ML-r2SCAN+rVV10 predicts that a Bi (0001) contact to monolayer ZrNCl has a unrelaxed work of separation of 0.21 J/m².